# Neural-network predictions for possibly hypothetical materials (not first-principles results)

We ran ML-HSE06 hybrid DFT on Cd4Mn2As3Cl6 (#14) and found that its estimated band-gap energy is 1.6 eV. We ran ML-DD-r2SCANH with spin-orbit coupling on Ga3Tl2Li3Cs4F18 (#71) and found that its estimated band-gap energy is 8.5 eV. When YSmSeS2 (#33) is calculated with ML-HSE06 hybrid DFT (remark: 4f levels left out), the estimated band-gap energy is 2.2 eV. We ran ML-GW (G0W0@r2SCAN) on InMg2LiNa2F10 (#87) and found that its estimated band-gap energy is 10.5 eV. We ran ML-HSE06 hybrid DFT on Bi15Ba24PO64 (#160) and found that its estimated band-gap energy is 2.6 eV. We ran ML-HSE06 hybrid DFT on MoLiAsSe (#160) and found that its estimated band-gap energy is 1.2 eV. When Sr2Be3Y2B2O11 (I-4m2) is calculated with ML-HSE06 hybrid DFT, the estimated band-gap energy is 6.0 eV. We ran ML-HSE06 hybrid DFT on Ag9GaS6 (P1) and found that its estimated band-gap energy is 1.2 eV. When CuSb4Se3I (#64) is calculated with ML-HSE06 hybrid DFT, the estimated band-gap energy is 1.0 eV. When ordered Sn0.5Ge0.5F3 (#225) is calculated with ML-HSE06 hybrid DFT, the estimated band-gap energy is 5.0 eV. When C19H14F3OP (#2) is calculated with ML-HSE06 hybrid DFT, the estimated band-gap energy is 4.0 eV. When W8ScMn4Bi3O32 (#2) is calculated with ML-HSE06 hybrid DFT, the estimated band-gap energy is 1.8 eV. We ran ML-HSE06 hybrid DFT on Pt4Rh4Ta (#8) and found that its estimated band-gap energy is 0.0 eV. When AuIrSr2N (#123) is calculated with ML-HSE06 hybrid DFT, the estimated band-gap energy is 0.0 eV. We ran ML-evGW0 on TiZnAs2O6 (#8) and found that its estimated band-gap energy is 5.4 eV. We ran ML-HSE06 hybrid DFT on RbSb2Cl7 (#2) and found that its estimated band-gap energy is 4.3 eV. We ran ML-DD-RSH-CAM with spin-orbit coupling on K2BrF5 (P4/mmm) and found that its estimated band-gap energy is 8.3 eV. When In8RuMg3 (#164) is calculated with ML-HSE06+D3, the estimated band-gap energy is 0.0 eV. When ordered ScGa0.5Al0.5Te3 (#11) is calculated with ML-GW (G0W0@r2SCAN), the estimated band-gap energy is 1.7 eV. We ran ML-HSE06 hybrid DFT on AlPdIrPt (#216) and found that its estimated band-gap energy is 0.0 eV. We ran ML-HSE06 hybrid DFT on SnGaSe (#166) and found that its estimated band-gap energy is 0.0 eV. When SnOHI (#12) is calculated with an ML model of an optimally tuned hybrid with spin-orbit coupling, the estimated band-gap energy is 2.8 eV. When Mo3Y4Cs3H18N15 (#62) is calculated with ML-HSEsol, the estimated band-gap energy is 3.2 eV. When Sc2SrSiO6 (#146) is calculated with ML-HSE06 hybrid DFT, the estimated band-gap energy is 5.8 eV.